Machine-learning estimates for possibly hypothetical materials (not simulated directly)

Crystal & Symmetry & Theory & Hydrostatic bulk modulus [GPa] \\
\hline
Y2Sc2MnFeSn2C2 & I4/mmm & ML-r2SCAN & 97 \\